Estimates, from a fitted model

Columns: ML-estimated band gap [eV]; ML-estimated ε_0; ML-estimated Debye temperature [kelvins]; ML-estimated elastic modulus [GPa]
monoclinic TaPrO4 (space group No. 15): 4.54 20.0 400 170
tetragonal V2TbFeS8 (space group No. 141): 0.86 13.5 300 65
Mg0.83Ca0.17O: 7.17 10.9 826 260
B1.98Sn0.02O3: 4.51 4.88 641 110
Rb2CaSe2O6: 5.25 7.8 283 52
Zr0.9Sn0.1GeO4: 5.19 17.9 587 240
AlTlS2: 2.74 25.1 200 41
Zn0.91Mn0.09Te (space group F-43m): 2.30 10.4 213 56
La4InScSe9: 1.44 21.2 232 72
AgSbSrSe3: 1.43 26.0 190 47
CaAsSe3: 1.71 14.7 212 45
Fe6Gd3La3B2O21: 2.36 22.9 434 160
SnY2Na2S6: 2.49 11.8 253 47
orthorhombic FeK2S2 (space group No. 72): 1.79 8.4 237 32
Rb2Zn0.6Co2.4Ge2Se8: 1.53 9.2 187 33
Y1.3Ho0.7SiO5: 6.56 10.9 484 170